Surrogate-model predictions

Q: What does ML-estimated HSE06 give for the fluorine–calcium complex (FO–CaHf) in ordered Hf0.5Zr0.5O2 in Pc (alloy with ordered site occupancy)?
A: The binding energy E_b for Fermi level at the conduction band minimum (positive = bound) is 0.3 eV.

Q: What does surrogate HSE06 give for the molybdenum–calcium complex (MoGa–CaGa) in monoclinic Ga2O3?
A: The binding energy E_b for Fermi level at the conduction band minimum (positive = bound) is 0.06 eV.